1. ML palladium diselenide/antimony (0001) interface: ML-r2SCAN+rVV10 with HSE06 band edges (remark: this method failed a lab check) electron barrier 0.77 eV